ML estimates for materials that may not exist (not first-principles results)

We ran ML-r²SCAN+D3 on a-Si0.64Ge0.29As0.07 (remark: a learned potential made the glass) and found that its formation energy is -0.38 eV atom⁻¹.